Estimated by a model fitted to DFT

formula & space group & case & functional & remark & result \\
\hline
monoclinic hafnium oxide & - & Al_Hf-Mn_Hf complex & ML-hybrid DFT (HSE06) & shallow levels aren't counted & (3−/2−) thermodynamic transition level below the conduction band edge 2.58 eV \\
zinc-blende GaAs & F-43m & Li on Ga's site next to interstitial Ga & ML-estimated hybrid DFT (HSE06) & shallow levels aren't counted & (−/+) thermodynamic transition level above the valence band edge 1.34 eV \\
hexagonal gallium nitride & - & Li_Ga-Fe_i complex & ML-estimated hybrid DFT (HSE06) & shallow levels aren't counted & (+/2+) thermodynamic transition level above the valence band edge 0.4 eV \\
alpha-quartz SiO2 & P3221 & Ga on O's site next to interstitial Cu & estimated hybrid DFT (HSE06) & - & binding energy E_b for (Ga_O–Cu_i)^0 from Ga_O^- + Cu_i^+ (positive means attraction) 2.31 eV \\
diamond cubic Si & Fd-3m & vanadium (V, which isn't a vacancy) on Si's site next to a vacancy of Si & estimated hybrid DFT (HSE06) & - & binding energy E_b for (vanadium_Si–v_Si)^2- from vanadium_Si^0 + v_Si^2- (positive means attraction) 2.07 eV \\
HZO (HfZrO4) & Pc & Mn_Zr-Be_i complex, modeled as an ordered alloy & estimated hybrid DFT (HSE06) & shallow levels aren't counted & (3−/−) thermodynamic transition level above the valence band edge 5.15 eV \\
zincblende GeSi & F-43m & Au_Si-v_Si complex, modeled as an ordered alloy & surrogate hybrid DFT (HSE06) & shallow levels aren't counted & (3−/2−) thermodynamic transition level above the valence band edge 1.08 eV \\
monoclinic ZrO2 & P21/c & Ba on Zr's site next to interstitial Cl & ML-hybrid DFT (HSE06) & - & binding energy E_b for (Ba_Zr–Cl_i)^+ from Ba_Zr^0 + Cl_i^+ (positive means attraction) 1.02 eV \\
4H-silicon carbide & - & B_Si-K_i complex & ML-hybrid DFT (HSE06) & - & binding energy E_b for E_F at midgap (positive means attraction) 0.94 eV \\
rutile titanium dioxide & P42/mnm & interstitial F diffusion, +1 charge state & surrogate hybrid DFT (HSE06) & - & migration barrier 1.97 eV \\
2H-aluminum nitride & - & Ca_Al-Ta_Al complex & ML-predicted hybrid DFT (HSE06) & - & binding energy E_b for (Ca_Al–Ta_Al)^- from Ca_Al^- + Ta_Al^0 (positive means attraction) 0.22 eV \\
2H-tungsten diselenide & - & Ti_W-Cl_i complex & surrogate hybrid DFT (HSE06) & shallow levels aren't counted & (−/0) thermodynamic transition level above the valence band edge 0.31 eV \\